Machine-learning estimates, not calculations

ML-predicted r2SCAN run on C1 Si1 (space group P6_3mc, No. 186), migration of the Mn_Si–Vac_Si pair, 4H, 2- charge state finished: migration barrier = 3.34 eV
ML-estimated HSE06 run on C (space group Fd-3m), Be on C's site next to vanadium (V, which isn't a vacancy) on C's site finished: association energy (energy cost of separating the pair) for EF at midgap = 3.23 eV
ML-HSE06 run on HfO2 (space group Pca21), W on Hf's site next to interstitial O finished: association energy (energy cost of separating the pair) for EF at midgap = 1.11 eV
estimated HSE06 run on beta-Si3N4, Si_i–Lu_Si pair finished: association energy (energy cost of separating the pair) for Lu_Si′ + Si_i′ -> (Lu_Si–Si_i)′′ = 0.36 eV
surrogate HSE06 run on baddeleyite (ZrO2), Li_i–Cl_O pair (remark: shallow levels aren't counted) finished: (0/-) charge transition level above the VBM = 5.12 eV
ML-estimated HSE06 run on tungstenite (WS2) (space group P6_3/mmc, No. 194), Te_S–C_S pair (remark: shallow levels aren't counted) finished: (0/-) charge transition level below the CBM = 0.85 eV
surrogate HSE06 run on bixbyite Y2O3, Ca_Y–As_O pair finished: association energy (energy cost of separating the pair) for EF at midgap = 0.27 eV
ML-HSE06 run on zinc-blende InP (space group F-43m), interstitial F next to interstitial Ni finished: association energy (energy cost of separating the pair) for F_i′ + Ni_i•• -> (F_i–Ni_i)• = 0.88 eV
surrogate HSE06 run on A-La2O3, Re_La–Re_La pair finished: association energy (energy cost of separating the pair) for Re_La′ + Re_La′ -> (Re_La–Re_La)′′ = 1.49 eV
ML-estimated HSE06 run on 2H-MoS2, Nb_Mo–Nb_Mo pair finished: association energy (energy cost of separating the pair) for Nb_Mo′ + Nb_Mo′ -> (Nb_Mo–Nb_Mo)′′ = -0.53 eV
ML-predicted HSE06 run on alpha-quartz SiO2 (space group P3221), Ag on Si's site next to Sn on Si's site finished: association energy (energy cost of separating the pair) for Ag_Si′′′ + Sn_Si× -> (Ag_Si–Sn_Si)′′′ = 0.18 eV
ML-estimated HSE06 run on bixbyite In2O3, F_i–Se_O pair (remark: shallow levels aren't counted) finished: (3+/+) charge transition level above the VBM = 0.96 eV
surrogate HSE06 run on Si-I, vanadium on a lattice site complexed with Sn on a lattice site (remark: shallow levels aren't counted) finished: (0/-) charge transition level above the VBM = 1.13 eV
ML-predicted HSE06 run on sapphire (Al2O3), H_i–As_O pair finished: association energy (energy cost of separating the pair) for EF at midgap = 1.97 eV
ML-estimated HSE06 run on cassiterite (SnO2), Ta_Sn–Mo_Sn pair finished: association energy (energy cost of separating the pair) for Mo_Sn• + Ta_Sn• -> (Mo_Sn–Ta_Sn)•• = -0.23 eV
surrogate HSE06 run on wurtzite AlN (space group P63mc), W on Al's site next to interstitial Na (remark: shallow levels aren't counted) finished: (-/2-) charge transition level above the VBM = 5.46 eV
ML-predicted HSE06 run on zincblende Si0.5Ge0.5, H_i–C_i pair, modeled as an ordered alloy (remark: shallow levels aren't counted) finished: (0/-) charge transition level below the CBM = 0.55 eV
estimated r2SCAN run on Ga1 In1 O4 Zn1 (space group P2/m, No. 10), Co_i diffusion, ordered crystalline, neutral charge state finished: migration barrier = 0.36 eV
ML-estimated HSE06 run on GaSb-I, Co_i–Ge_Ga pair (remark: shallow levels aren't counted) finished: (2+/0) charge transition level above the VBM = 0.65 eV
surrogate HSE06 run on As1 B1 (space group F-43m, No. 216), Au_i diffusion, zinc-blende, 1- charge state finished: migration barrier = 1.31 eV
estimated HSE06 run on beta-Ga2O3 (space group C2/m), O on Ga's site next to interstitial Mn (remark: shallow levels aren't counted) finished: (2+/+) charge transition level above the VBM = 2.06 eV
estimated r2SCAN run on Ir (space group Fm-3m), Pt migration by the vacancy mechanism, fcc, on Ir's site, paired with a vacancy of Ir finished: migration barrier = 2.55 eV
surrogate HSE06 run on wurtzite GaN, Li_i–P_Ga pair finished: association energy (energy cost of separating the pair) for neutral pair from neutral constituents = 0.58 eV
ML-HSE06 run on zinc selenide, complex formed by Ta replacing Zn and B replacing Zn finished: association energy (energy cost of separating the pair) for B_Zn• + Ta_Zn× -> (B_Zn–Ta_Zn)• = 0.23 eV
ML-HSE06 run on O1 Sn1 (space group P4/nmm, No. 129), In_i diffusion, tetragonal, 3+ charge state finished: migration barrier = 0.77 eV
surrogate HSE06 run on zincblende ZnS, Vac_S–Ga_Zn pair (remark: shallow levels aren't counted) finished: (+/0) charge transition level above the VBM = 2.49 eV
surrogate HSE06 run on rutile (TiO2), Vac_O–Cu_Ti pair finished: association energy (energy cost of separating the pair) for Cu_Ti× + Vac_O•• -> (Cu_Ti–Vac_O)•• = 0.71 eV